Machine-learning estimates, not calculations

1. monoclinic HfO2, P substituting for O immediately neighbouring one Ca atom in place of a host Hf atom: ML-predicted HSE06 (remark: shallow levels aren't counted) transition level above valence band (+5/+3) 1.27 eV
2. 4H-SiC, interstitial Cu and the C monovacancy side by side: ML-HSE06 (remark: shallow levels aren't counted) location of ε(+1/0) above the valence band edge 1.83 eV